## CsBSe3 in P21/c
ML-r2SCAN and r2SCAN+rVV10 results
clamped-ion dielectric permittivity ε(∞): 4.5

## mercury cobalt fluoride HgCoF6 in R-3
ML-hybrid DFT (HSE06) results
clamped-ion dielectric permittivity ε(∞): 3.2

## strontium tungsten sulfide Sr4W3S7 in Fm-3m
ML-DFT (r2SCAN) results
ion-clamped dielectric constant (r²SCAN): 7.0

## NiP2F12 in P-1
ML-r2SCAN+U+rVV10 and HSE06 results
clamped-ion dielectric permittivity ε(∞): 2.0

## LiGeTaS5 in C2/c
ML-hybrid DFT (HSE06) results
clamped-ion dielectric permittivity ε(∞): 7.2

## magnesium mercury sulfide Mg2HgS3 in Fdd2
ML-DFT (r2SCAN) results
clamped-ion dielectric permittivity ε(∞): 4.9

## Al2GeS4 in P-3m1
ML-HSE06, on the structure from r2SCAN+rVV10 results
HSE06 electronic dielectric constant: 6.3

## thallium sodium iodide TlNaI2 in I4/mcm
ML-r2SCAN and r2SCAN+rVV10 results
clamped-ion dielectric permittivity ε(∞): 4.7